Rough figures, taken from calculations and perturbed at random.

Approximate r2SCAN predicts the impurity energy in bulk Si0.5Ge0.5 relative to bulk silicon for interstitial Cl at the Si0.5Ge0.5/Si(110) interface (1.19 x 10^14 cm^-2) (remark: the alloy is an ordered stand-in) to be about -0.20 eV.
Here the segregation energy normalized by the number of defects for a Σ17(530) grain boundary in Cu, second form, with O in hole 1 is given by approximate r2SCAN as -1.0 eV.
In the case of Si in place of Al or Ga at the interface of AlAs on GaAs(001) (1.56×10¹⁴ per cm²), the ΔE for solute transfer (bulk GaAs → bulk AlAs) from approximate HSE06 is about 0.02 eV.
Note on B for Si in plane 2 (site 1, with 2 Ti and 4 Si as neighbours) at a contact of amorphous Ti0.50Si0.50 on Si, sample 9: impurity segregation energy from the bulk with approximate r2SCAN (VASP, relaxed) is about -1.05 eV.
